Estimates for ideal, clean interfaces

We ran estimated r²SCAN+rVV10 on MgS(100)/MgTe2O5(001) and found that its work of separation is 0.3 J/m².
We ran estimated r²SCAN+rVV10 on PtSi(011)/FeF2(101) (remark: this method failed a lab check: work of separation) and found that its work of separation is 1.2 J/m².
We ran estimated r²SCAN+rVV10 on I4/mcm Mo2B(101) on Ia-3 Y2O3(110) (remark: this method failed a lab check: work of separation) and found that its work of separation is 2.4 J/m².
We ran estimated r²SCAN+rVV10 on P42/mnm MgF2(110) on P63/mmc Zr2N2S(0001) and found that its work of separation is 0.7 J/m².
When Pd(110)/Na2HgO2(110) is calculated with estimated r²SCAN+rVV10 (remark: this method failed a lab check: work of separation), the work of separation is 1.3 J/m².
We ran estimated r²SCAN+rVV10 on ThRh3(100)/SrBi2O4(100) (remark: this method failed a lab check: work of separation) and found that its work of separation is 1.2 J/m².
When Fm-3m Ni(111) on Pnma Cr3C2(001) is calculated with estimated r²SCAN+rVV10, the work of separation is 4.6 J/m².
We ran estimated r²SCAN+rVV10 on ScPt(110)/SrTiO3(110) (remark: this method failed a lab check: work of separation) and found that its work of separation is 1.8 J/m².